Properties predicted by machine learning for known or invented materials (not calculations):

Task: estimate the ML-r2SCAN, quasi-harmonic to first order result for tetragonal Au2BaF8 (space group #97).
Answer: r²SCAN orientation-averaged coefficient of linear thermal expansion at 300 K 20.9 10⁻⁶/K

Q: What does ML-r2SCAN give for cubic LuGd2Y6O (space group #225)?
A: The ωp is 1.91 eV.

Task: estimate the ML-RPBE result for the trigonal InZnSbTe (01-13) surface (space group #156).
Answer: carbon adsorption energy calculated with the RPBE functional 4.60 eV

Task: estimate the ML-r2SCAN result for rhombohedral W2Ti2La2Sr5N11 (space group #148).
Answer: heat of formation -1.28 eV atom⁻¹